Machine-learning estimates, not calculations

* Sc₂Se₃(001) [Fddd]/HfSe₃(001) [P2₁/m] interface: estimated r2SCAN+rVV10 separation work 0.43 J/m2
* CaIn₂P₂(0001) [P6₃/mmc]/HfO₂(101) [P4₂/nmc] interface: estimated r2SCAN+rVV10 separation work 1.14 J/m2
* CaTi₂O₄(001) [Cmcm]/SrO₂(001) [I4/mmm] interface: estimated r2SCAN+rVV10 (remark: this method failed a lab check: work of separation) separation work 1.24 J/m2
* PdCu₃(111) [Pm3̄m]/TiRe(111) [Pm3̄m] interface: estimated r2SCAN+rVV10 separation work 3.93 J/m2
* Ce(001) on Sr-ended SrZrO3(010) (orthorhombic perovskite structure): estimated r2SCAN+rVV10 (remark: this method failed a lab check: a work of adhesion's change between two substrates) ideal work of separation (W_sep) 1.22 J/m2
* Pd₃Sn(100) [Pm3̄m]/CuS₂(110) [Pa3̄] interface: estimated r2SCAN+rVV10 separation work 2.27 J/m2
* PdAs₂(100) [Pa3̄]/VP(101̄0) [P6₃/mmc] interface: estimated r2SCAN+rVV10 separation work 1.49 J/m2
* Co(100) [Fm3̄m]/Si₂N₂O(010) [Cmc2₁] interface: estimated r2SCAN+rVV10 (remark: this method failed a lab check: work of separation) separation work 2.31 J/m2
* Ti₃Al(0001) [P6₃/mmc]/Rb₂Te(111) [Fm3̄m] interface: estimated r2SCAN+rVV10 (remark: this method failed a lab check: work of separation) separation work 0.96 J/m2
* RhTe(101̄0) [P6₃/mmc]/PtAl(110) [P2₁3] interface: estimated r2SCAN+rVV10 separation work 2.06 J/m2
* Sr₂NBr(101̄1) [R3̄m]/Ho₂O₂Se(011̄1) [P3̄m1] interface: estimated r2SCAN+rVV10 separation work 0.8 J/m2
* Ca(111) [Fm3̄m]/YPd₃(111) [Pm3̄m] interface: estimated r2SCAN+rVV10 separation work 2.26 J/m2